Machine-learning estimates, not calculations

estimated HSE predicts that the Sn–Y complex (Sn_Hf–Y_Hf) in hafnon (HfSiO₄) (remark: shallow levels aren't counted) has a (0/-) acceptor level above the valence band of 0.45 eV. estimated HSE gives N on C's site next to interstitial Cr in 3C-SiC in F-43m (remark: shallow levels aren't counted) a (3+/2+) triple donor level above the valence band of 0.33 eV. ML-estimated HSE gives the N–vacancy complex (N_O–V_O) in monoclinic HfO₂ (remark: shallow levels aren't counted) a (6+/4+) transition level above the valence band of 0.9 eV. surrogate HSE gives C on O's site next to Sc on Ga's site in β-Ga2O3 in C2/m (remark: shallow levels aren't counted) a (0/-) acceptor level above the valence band of 3.7 eV.